# Properties predicted by machine learning for known or invented materials (not simulated directly)

Ni3Zn3Ge [R-3m] / ML-r2SCAN meta-GGA / bulk modulus K 148 GPa
ordered Cu3Al0.0625In0.9375 [#1] / ML-r2SCAN meta-GGA / bulk modulus K 126 GPa
Zr13Mo2 [#2] / ML-r2SCAN meta-GGA / bulk modulus K 101 GPa
Ba2PdPt2 [#71] / ML-r2SCAN meta-GGA / bulk modulus K 71 GPa
SmGaGe [#62] / ML-r2SCAN meta-GGA / bulk modulus K 78 GPa
Li4Sn5V3O16 [#10] / ML-r2SCAN+U / bulk modulus K 123 GPa
MgTaNbO6 [#113] / ML-r2SCAN+U / bulk modulus K 187 GPa
ScMn2Ir16Rh8 [#139] / ML-r2SCAN meta-GGA / bulk modulus K 301 GPa
Mg5As4Te [#71] / ML-r2SCAN meta-GGA / bulk modulus K 54 GPa
Pd2SbI2 [#164] / ML-r2SCAN meta-GGA / bulk modulus K 23.2 GPa
ZnNi4Pd8O [#47] / ML-r2SCAN meta-GGA / bulk modulus K 176 GPa
CaNiGe3 [#63] / ML-r2SCAN meta-GGA / bulk modulus K 87 GPa
Na2Te [#11] / ML-r2SCAN meta-GGA / bulk modulus K 19.8 GPa
Y5Sn4 [#64] / ML-r2SCAN meta-GGA / bulk modulus K 64 GPa
ScGe4SbSe6S4 [#146] / ML-r2SCAN+rVV10 / bulk modulus K 26.4 GPa
La2Mo2O7 [Pnnm] / ML-r2SCAN+U / bulk modulus K 154 GPa